# Properties predicted by machine learning for possibly hypothetical materials

A Zr-on-Ga substitution in hexagonal gallium monophosphide (P6₃mc) (in the growth limit that most favours this defect) was studied in ML-r2SCAN with HSE06 band edges (remark: further charges may be stable), where its formation energy with Fermi level in mid gap equals 2.47 eV.
A native S interstitial in triclinic Bi1 La3 Po1 S7 (P1) (in the growth limit that most favours this defect) was studied in ML-r2SCAN with HSE06 band edges (remark: further charges may be stable), where its formation energy with Fermi level in mid gap equals 0.86 eV.